# Learned estimates of DFT results for possibly hypothetical materials (not simulated directly)

Calculations on the (001) Zr5O6Se4 surface in I4/mmm with ML-DFT (r2SCAN) yield a surface energy of 0.21 J/m2.
With ML-r²SCAN+rVV10, we obtain for the (101) NiAs2P surface in I-42d a surface energy of 0.75 J/m2.